1. RuZr3 in Cmmm, no. 65: ML-r²SCAN Weiss constant θ 77 K
2. Ca2CrTaO6 in C2/m, no. 12: ML-r2SCAN+U magnon bandwidth W 7.9 meV